Surrogate-model predictions

Formula; Method; Remark; Interfacial work of separation [J/m2]
film of Im-3m Ta(110) on Pnma NiSi(001); ML-estimated r2SCAN+rVV10; -; 4.34
film of Fm-3m TiC(100) on Cmcm ZrSi(111); ML-estimated r2SCAN+rVV10; -; 2.04
Pb(001) on V-ended VB2(0001) (aluminium diboride structure); ML-estimated r2SCAN+rVV10; this method has passed no lab check, and failed one on pairs that react; 2.7
film of Pm-3m MgAg(110) on P63/mmc Ti2GaC(10-10); ML-estimated r2SCAN+rVV10; -; 1.48
film of P63/mmc Cr2AlC(10-10) on Fm-3m Ag(100); ML-estimated r2SCAN+rVV10; -; 1.58
film of Pnma GeSe(100) on P21/c SrBiO3(011); ML-estimated r2SCAN+rVV10; -; 0.55
P-3m1 Sb2Te(0001) on Fm-3m ScN(100); ML-estimated r2SCAN+rVV10; this method failed a lab check: work of separation; 0.47
P21212 Pd7Se4(010) on P63/mmc Cd(0001); ML-estimated r2SCAN+rVV10; -; 1.95
Pt3Sn(111) bonded to rock salt-structured NaCl(110); ML-estimated r2SCAN+rVV10; this method failed a lab check: a work of adhesion's change between two substrates; 0.5
Ag(001) bonded to X1 oxyorthosilicate-structured La2SiO5(−101); ML-estimated r2SCAN+rVV10; this method failed a lab check: a work of adhesion's change between two substrates; 0.71
film of I41/amd SrCu2O2(100) on R-3 ZnSnF6(01-12); ML-estimated r2SCAN+rVV10; -; 0.68
film of Fm-3m Au(110) on P63/mmc Ru(0001); ML-estimated r2SCAN+rVV10; -; 3.14